Estimates from a network trained on simulations for known or invented materials (not simulated directly).

ML-r2SCAN meta-GGA gives a neutral O vacancy in LiSr2IrO6 (Fm-3m) a change of the net moment by a vacancy of 0.645 μB.
ML-r2SCAN meta-GGA predicts that a neutral O vacancy in Mg15O14 (P4/mmm) has a change of the net moment by a vacancy of -0.001 μB.
ML-r2SCAN meta-GGA predicts that a neutral Se-site vacancy (V_Se) in kesterite-type Cu₂HgSnSe₄ has a change of the net moment by a vacancy of -0.001 μB.
ML-r2SCAN meta-GGA predicts that a neutral As-site vacancy (V_As) in Hf₈Ti₄SbAs₇ (Cmmm) has a change of the net moment by a vacancy of 0.004 μB.
ML-r2SCAN+U gives a neutral O-site vacancy (V_O) in strontium lanthanum scandium oxide (SrLaScO₄) (I4mm) a change of the net moment by a vacancy of 0.002 μB.
ML-r2SCAN meta-GGA gives a neutral O vacancy in LiB2Al3O8 (P4332) a change of the net moment by a vacancy of -0.002 μB.
ML-r2SCAN meta-GGA gives a neutral S-site vacancy (V_S) in wurtz-stannite Ag₂ZnSiS₄ a change of the net moment by a vacancy of 0.001 μB.
ML-r2SCAN meta-GGA gives a neutral N-site vacancy (v_N) in zirconium vanadium indium nitride (ZrVInN) (P-3m1) a change of the net moment by a vacancy of 0.012 μB.